Learned estimates of DFT results:

With ML-r2SCAN with hybrid band edges, we obtain for the interface between Ta₀.₉Sm₀.₁O₂.₄ and GaAs (remark: a learned potential made the glass; this method failed a lab check; 4f levels left out) a conduction band offset (CBO, Ta₀.₉Sm₀.₁O₂.₄ relative to GaAs) of 1.23 eV.
With ML-r2SCAN with hybrid band edges, we obtain for the interface between P₀.₉Zr₀.₁O₂.₄₅ and GaSb (remark: a learned potential made the glass; this method failed a lab check) a conduction band offset (CBO, P₀.₉Zr₀.₁O₂.₄₅ relative to GaSb) of 3.82 eV.
Calculations on amorphous Ta0.9Sc0.1O2.4 on monolayer MoS2 with ML-r2SCAN with hybrid band edges (remark: a learned potential made the glass; this method failed a lab check) yield a conduction band offset (CBO, Ta₀.₉Sc₀.₁O₂.₄ relative to MoS₂) of 1.21 eV.
With ML-r2SCAN with hybrid band edges, we obtain for the interface between Tm₀.₆Ga₀.₄O₁.₅ and MoS₂ monolayer (remark: a learned potential made the glass; this method failed a lab check; 4f levels left out) a conduction band offset (CBO, Tm₀.₆Ga₀.₄O₁.₅ relative to MoS₂) of 2.31 eV.
Calculations on the interface between BInO₃ and Ge with ML-r2SCAN with hybrid band edges (remark: a learned potential made the glass; this method failed a lab check) yield a conduction band offset (CBO, BInO₃ relative to Ge) of 0.79 eV.
With ML-r2SCAN with hybrid band edges, we obtain for amorphous Ti0.9P0.1O2.05 on GaN (remark: a learned potential made the glass; this method failed a lab check) a conduction band offset (CBO, Ti₀.₉P₀.₁O₂.₀₅ relative to GaN) of 0.81 eV.
With ML-r2SCAN with hybrid band edges, we obtain for the interface between Lu₀.₆Ta₀.₄O₁.₉ and MoS₂ monolayer (remark: a learned potential made the glass; this method failed a lab check) a conduction band offset (CBO, Lu₀.₆Ta₀.₄O₁.₉ relative to MoS₂) of 2.43 eV.
Calculations on the interface between Sc₀.₈Si₀.₂O₁.₆ and 4H-SiC with ML-r2SCAN with hybrid band edges (remark: a learned potential made the glass; this method failed a lab check) yield a conduction band offset (CBO, Sc₀.₈Si₀.₂O₁.₆ relative to 4H-SiC) of 1.13 eV.
Calculations on the interface between Tm₀.₇Al₀.₃O₁.₂₉N₀.₁₄ and In₂AsP with ML-r2SCAN with hybrid band edges (remark: a learned potential made the glass; this method failed a lab check; 4f levels left out) yield a conduction band offset (CBO, Tm₀.₇Al₀.₃O₁.₂₉N₀.₁₄ relative to In₂AsP) of 2.84 eV.
Calculations on the interface between HfO₁.₇₁N₀.₁₉ and SiGe₃ with ML-r2SCAN with hybrid band edges (remark: a learned potential made the glass; this method failed a lab check) yield a conduction band offset (CBO, Hf₁O₁.₇₁N₀.₁₉ relative to SiGe₃) of 2.10 eV.
With ML-r2SCAN with hybrid band edges, we obtain for the interface between TiₓSi₁₋ₓO₂ (x = 0.8) and GaAs (remark: a learned potential made the glass; this method failed a lab check) a conduction band offset (CBO, Ti₀.₈Si₀.₂O₂ relative to GaAs) of 0.89 eV.
Calculations on the interface between Ti₀.₉Ga₀.₁O₁.₉₅ and GaSb with ML-r2SCAN with hybrid band edges (remark: a learned potential made the glass; this method failed a lab check) yield a conduction band offset (CBO, Ti₀.₉Ga₀.₁O₁.₉₅ relative to GaSb) of 0.79 eV.